Machine-learning estimates for materials that may not exist (not simulated directly).

Mg2Ge2AsP3 in C2, P vacancy / ML-r2SCAN with HSE06 band edges (remark: further charges may be stable) / (-/0) defect level above the top of the valence band 0.93 eV
amorphous 47.3ZrO2–15.2Ta2O5–31.5HfO2–6.1Al2O3 (mol%) / ML-r2SCAN+rVV10 (remark: a learned potential made the glass) / ρ 7.05 g/cm3
Ba3Be4Ge4B4O21 in No. 31 / ML-r²SCAN / static εr 9.4
CaLaAuSn in F-43m / ML-r²SCAN / predicted Eg 0.00 eV